Estimated by a model fitted to DFT

1. Pm-3m LaCd(111)/Fd-3m NdMg2(111) stack: surrogate r²SCAN+rVV10 work of separation 1.8 J/m²